## hexagonal perovskite Ba3MgRu2O9
ML-r²SCAN shifted to the HSE06 gap results
predicted onset above band gap: 0.12 eV

## KAgPbCl4 in Imma
ML-r²SCAN shifted to the HSE06 gap+SOC results
predicted onset above band gap: 0.15 eV

## BaCrAsO6 in P312
ML-r²SCAN shifted to the HSE06 gap results
predicted onset above band gap: 0.09 eV

## K2BaMgSb2 in Pmc2_1
ML-r²SCAN+rVV10 shifted to the HSE06 gap results
predicted onset above band gap: 0.18 eV

## GaV2O6 in P2_1/c
ML-r²SCAN shifted to the HSE06 gap results
predicted onset above band gap: 0.08 eV

## tristrontium diphosphide in P312
ML-r²SCAN+rVV10 shifted to the HSE06 gap results
predicted onset above band gap: 0.18 eV

## Rb3AlCd4Po3S4 in Cmce
ML-r²SCAN shifted to the HSE06 gap+SOC results
predicted onset above band gap: 0.15 eV

## Be3Ga2Ag4Sb2Te13 in P-1
ML-r²SCAN+rVV10 shifted to the HSE06 gap results
predicted onset above band gap: 0.24 eV